Estimated by a model fitted to DFT

surrogate HSE06 gives the indium-oxygen pair (In(Hf)–O(i)) in baddeleyite-type HfO2 a binding energy (positive if they attract) (In_Hf(0) + O_i(+2) → In_Hf–O_i(+2)) of 0.7 eV.